Estimated by a model fitted to DFT

Crystal	Symmetry	System	Functional	Remark	(+3/+4) defect level above the top of the valence band [eV]
bixbyite In2O3	Ia-3	Zr on In's site next to interstitial Mn	ML-predicted HSE06	shallow levels aren't counted	0.92